Neural-network predictions for possibly hypothetical materials (not calculations):

Calculations on RaTi(SeO4)3 (space group P1) with ML-DFT (r2SCAN) yield a largest thin-film piezoelectric coefficient e31,f of 0.311 C m⁻².